Estimates, from a fitted model

For each compound: ML-estimated lattice constant a [Å]; ML-estimated bulk modulus B [GPa]; ML-estimated enthalpy of formation from the elements [eV/atom]; ML-estimated thermal conductivity κ [W/(m K)]
BaCl₀.₉₉O₀.₀₁ (space group #225), 6.152 30.9 -2.3 20.9
Mn0.493Fe2.373Cr0.1O4 (space group Fd-3m), 8.28 172 -1.8 6.9
K2CdC4O4 (space group Fd-3m), 9.26 37.8 -1.1 1.86
Na1 P1 Sr1 (space group #129), 7.42 41.1 -1.0 2.42
La3 Pt23 Si11 (space group #225), 9.00 199 -0.9 11.0
Cu6GeFe2S8 (space group P-4m2), 6.216 77 -0.45 3.91
FeSbPb2O6 (space group Fm-3m), 6.49 144 -1.5 2.90
N1 Nb2 Sn1 (space group #194), 3.200 188 -0.72 22.9